Values estimated by a neural network for possibly hypothetical materials:

We ran ML-r2SCAN shifted to the HSE06 gap on Nb4Ba5O15 in #165 and found that its birefringence at long wavelengths is 0.09. We ran ML-r2SCAN+U shifted to the HSE06 gap on MgZnNiMnGe4O12 in P1 and found that its birefringence at long wavelengths is 0.03.